Surrogate-model predictions

Formula; Theory; Remark; Work of separation [J/m²]
film of P63mc cadmium sulfide (10-10) on I4/mcm silver tetrafluoroaurate (112); ML-estimated r2SCAN+rVV10; -; 0.9
film of Fd-3m LaRu2(110) on R3m rubidium iodate (11-20); ML-estimated r2SCAN+rVV10; this method failed a lab check: work of separation; 3.01
film of P42/nmc hafnium oxide (101) on P-3m1 SrZn2As2(0001); ML-estimated r2SCAN+rVV10; -; 0.84
film of Pnma lanthanum yttrium oxide (100) on Fddd silver sulfate (011); ML-estimated r2SCAN+rVV10; -; 1.37
film of Pnnm ruthenium diantimonide (010) on P-31m barium antimonate (11-20); ML-estimated r2SCAN+rVV10; -; 1.19
R-3m B6P(0001) on P63/mmc MoTe2(0001); ML-estimated r2SCAN+rVV10; -; 0.81
P-3m1 Pr2O2Se(0001) on Fm-3m CaF2(111); ML-estimated r2SCAN+rVV10; -; 1.31
film of Fm-3m silver(111) on P4/nmm BaZrN2(001); ML-estimated r2SCAN+rVV10; this method failed a lab check: work of separation; 0.85